Estimated by a model fitted to DFT

compound  case  functional  migration barrier [eV]
3C-SiC  interstitial In carrying total charge +3  surrogate r2SCAN  3.37